Estimates for ideal, clean interfaces

When Ar (111) (Fm-3m) on RbSmS2 (0001) (R-3m) is calculated with surrogate r2SCAN+rVV10, the work of interfacial separation is 0.09 J/m^2.